Machine-learning estimates, not calculations

iridium(110) on calcium telluride (100); ML-estimated r2SCAN+rVV10 (remark: this method failed a lab check: work of separation); W_sep 1.91 J m⁻²
tungsten disilicide (101) on aluminum(111); ML-estimated r2SCAN+rVV10; W_sep 2.37 J m⁻²
Fm-3m ScSb(100) on P63/mmc SrIn2P2(0001); ML-estimated r2SCAN+rVV10 (remark: this method failed a lab check: work of separation); W_sep 1.23 J m⁻²
Pd₂B(101) on hexagonal gallium nitride (11-20); ML-estimated r2SCAN+rVV10 (remark: this method failed a lab check: work of separation); W_sep 1.79 J m⁻²
niobium gallium carbide (10-10) on platinum(100); ML-estimated r2SCAN+rVV10; W_sep 3.88 J m⁻²
nickel monoaluminide (110)/zinc aluminate (001) interface; ML-estimated r2SCAN+rVV10 (remark: this method failed a lab check: a work of adhesion's change between two substrates); W_sep 1.15 J m⁻²
P63/mmc Nd(0001) on P4/mmm TiAl(101); ML-estimated r2SCAN+rVV10; W_sep 2.65 J m⁻²
gallium(100) on rhenium(10-10); ML-estimated r2SCAN+rVV10; W_sep 3.36 J m⁻²